{"formula": "CsCu2Li6", "sg": "P4/mmm", "xc": "ML-r²SCAN", "modulus of rigidity [GPa]": 6.6}